## amorphous Y0.6Al0.4S1.5 on SiGe
ML-r²SCAN with hybrid band edges results
remark: a learned potential made the glass; this method failed a lab check
conduction band offset (CBO, barrier for electrons): 1.58 eV

## Hf0.6Co0.4O1.8/single-layer tungsten diselenide gate stack
ML-r²SCAN with hybrid band edges results
remark: a learned potential made the glass; this method failed a lab check
conduction band offset (CBO, barrier for electrons): 0.75 eV

## HfxSi1−xO2 (x = 0.9)/gallium nitride gate stack
ML-r²SCAN with hybrid band edges results
remark: a learned potential made the glass; this method failed a lab check
conduction band offset (CBO, barrier for electrons): 2.10 eV

## Hf0.7Al0.3O1.85/3C-SiC gate stack
ML-r²SCAN with hybrid band edges results
remark: a learned potential made the glass; this method failed a lab check
conduction band offset (CBO, barrier for electrons): 2.50 eV

## amorphous Hf0.6Ti0.4O1.45P0.36 on monolayer WSe2
ML-r²SCAN with hybrid band edges results
remark: a learned potential made the glass; this method failed a lab check
conduction band offset (CBO, barrier for electrons): 0.64 eV

## La0.5Ti0.5O1.5N0.17/gallium nitride gate stack
ML-r²SCAN with hybrid band edges results
remark: a learned potential made the glass; this method failed a lab check
conduction band offset (CBO, barrier for electrons): 1.19 eV

## amorphous Si0.7La0.3O1.85 on monolayer WSe2
ML-r²SCAN with hybrid band edges results
remark: a learned potential made the glass; this method failed a lab check
conduction band offset (CBO, barrier for electrons): 2.23 eV

## HfxGe1−xO2 (x = 0.8)/4H-SiC gate stack
ML-r²SCAN with hybrid band edges results
remark: a learned potential made the glass; this method failed a lab check
conduction band offset (CBO, barrier for electrons): 0.89 eV

## TixZr1−xO2 (x = 0.7)/SiGe3 gate stack
ML-r²SCAN with hybrid band edges results
remark: a learned potential made the glass; this method failed a lab check
conduction band offset (CBO, barrier for electrons): 0.92 eV

## Ho0.9Si0.1O1.55/gallium nitride gate stack
ML-r²SCAN with hybrid band edges results
remark: a learned potential made the glass; this method failed a lab check; 4f levels left out
conduction band offset (CBO, barrier for electrons): 1.65 eV

## Ba0.9Al0.1O1.05/single-layer molybdenum diselenide gate stack
ML-r²SCAN with hybrid band edges results
remark: a learned potential made the glass; this method failed a lab check
conduction band offset (CBO, barrier for electrons): 2.61 eV

## Si0.7Er0.3O1.85/single-layer molybdenum disulfide gate stack
ML-r²SCAN with hybrid band edges results
remark: a learned potential made the glass; this method failed a lab check; 4f levels left out
conduction band offset (CBO, barrier for electrons): 2.82 eV

## amorphous Zr0.8Si0.2O2 on GaN
ML-r²SCAN with hybrid band edges results
remark: a learned potential made the glass; this method failed a lab check
conduction band offset (CBO, barrier for electrons): 1.77 eV

## amorphous Sc0.6Mg0.4O1.3 on GaN
ML-r²SCAN with hybrid band edges results
remark: a learned potential made the glass; this method failed a lab check
conduction band offset (CBO, barrier for electrons): 1.60 eV

## amorphous Si0.9Y0.1O1.95 on Si
ML-r²SCAN with hybrid band edges results
remark: a learned potential made the glass; this method failed a lab check
conduction band offset (CBO, barrier for electrons): 2.86 eV

## Bi0.7Si0.3O1.65/gallium nitride gate stack
ML-r²SCAN with hybrid band edges results
remark: a learned potential made the glass; this method failed a lab check
conduction band offset (CBO, barrier for electrons): 0.81 eV